These calculated values have been blurred a little, so none is exact

SiC (space group P63mc), Hf migration by the interstitial mechanism, 4H, charge 0 | approximate r2SCAN (remark: The lowest form's or the saddle's largest moves, in the smaller cell and then in HSE06, add up to over 0.8 Å, so HSE06's value is less sure) | hopping barrier for long-range diffusion (within the (0 0 1) plane) 1.76 eV
polar orthorhombic HfO2, C on the O site | approximate HSE06 | +1/-1 level, VBM-referenced 2.88 eV
wurtzite AlN (space group P63mc), gallium replacing an aluminum atom paired with a missing nitrogen atom | approximate HSE06 | neutral binding energy 1.09 eV
β-Si3N4, Al_Si-O_N complex | approximate HSE06 (remark: the host may rearrange around O_N(0)) | binding energy for all-neutral constituents 4.44 eV